Approximate values from a learned model for real and hypothetical materials (not simulated directly).

[ML-r²SCAN+rVV10] C6Li6CuN8O4 (space group P2_1/c, no. 14), (10-1) slab: isotropic part of the surface stress tensor (positive for tension) = 0.07 N/m
[ML-r²SCAN] NiNb3S6 (space group P6_322, no. 182), (0001) slab: isotropic part of the surface stress tensor (positive for tension) = -0.35 N/m
[ML-r²SCAN] Mg2Ti3O8 (space group C2/m), (110) surface: isotropic part of the surface stress tensor (positive for tension) = 0.76 N/m
[ML-r²SCAN] SrFe2Al9 (space group P6/mmm), (11-20) surface: isotropic part of the surface stress tensor (positive for tension) = 0.53 N/m
[ML-r²SCAN] K14ScZn7Kr2F35 (space group P-1, no. 2), (010) slab: isotropic part of the surface stress tensor (positive for tension) = 0.16 N/m
[ML-r²SCAN] WB (space group Cmcm), (010) surface: isotropic part of the surface stress tensor (positive for tension) = 4.67 N/m
[ML-r²SCAN] SrAg6In4 (space group P-6, no. 174), (10-10) slab: isotropic part of the surface stress tensor (positive for tension) = 0.65 N/m
[ML-r²SCAN] RuScAl2 (space group Fm-3m), (111) surface: isotropic part of the surface stress tensor (positive for tension) = 2.00 N/m
[ML-r²SCAN+rVV10] sylvanite (AgAuTe4), (102) slab: isotropic part of the surface stress tensor (positive for tension) = 0.24 N/m
[ML-r²SCAN+rVV10] Ba2OBrF (space group P3m1, no. 156), (10-10) slab: isotropic part of the surface stress tensor (positive for tension) = 0.02 N/m
[ML-r²SCAN] AuSCN (space group C2/c, no. 15), (100) slab: isotropic part of the surface stress tensor (positive for tension) = 0.04 N/m
[ML-r²SCAN+rVV10] Zn5TeS6 (space group P4_2/mmc, no. 131), (102) slab: isotropic part of the surface stress tensor (positive for tension) = 0.27 N/m
[ML-r²SCAN] UAsS (space group Pnma, no. 62), (100) slab: isotropic part of the surface stress tensor (positive for tension) = 1.06 N/m
[ML-r²SCAN+rVV10] K20Zn2Pb3O15 (space group P2_1, no. 4), (001) slab: isotropic part of the surface stress tensor (positive for tension) = 0.26 N/m
[ML-r²SCAN] Be2Sn2AsP3 (space group C2, no. 5), (100) slab: isotropic part of the surface stress tensor (positive for tension) = 0.85 N/m
[ML-r²SCAN] PtP2 (platinum diphosphide) (space group C2/c, no. 15), (110) slab: isotropic part of the surface stress tensor (positive for tension) = 1.51 N/m
[ML-r²SCAN+rVV10] TlYThTe4 (space group P2/m, no. 10), (110) slab: isotropic part of the surface stress tensor (positive for tension) = 0.20 N/m
[ML-r²SCAN] NaBe4P3 (space group Cmcm, no. 63), (001) slab: isotropic part of the surface stress tensor (positive for tension) = -0.26 N/m
[ML-r²SCAN] MoO3 (molybdenum trioxide) (space group Pna2_1, no. 33), (110) slab: isotropic part of the surface stress tensor (positive for tension) = 0.88 N/m
[ML-r²SCAN] MnN2Br2 (space group C2/m, no. 12), (111) slab: isotropic part of the surface stress tensor (positive for tension) = 0.06 N/m
[ML-r²SCAN] Rh7Ni (space group P4/mmm), (113) surface: isotropic part of the surface stress tensor (positive for tension) = 2.65 N/m
[ML-r²SCAN] Y3SnC (space group Pm-3m, no. 221), (110) slab: isotropic part of the surface stress tensor (positive for tension) = 1.52 N/m
[ML-r²SCAN+U] AlCF6 (space group R-3, no. 148), (11-20) slab: isotropic part of the surface stress tensor (positive for tension) = 0.01 N/m
[ML-r²SCAN] AgBiF4 (space group P2_13, no. 198), (210) slab: isotropic part of the surface stress tensor (positive for tension) = 0.42 N/m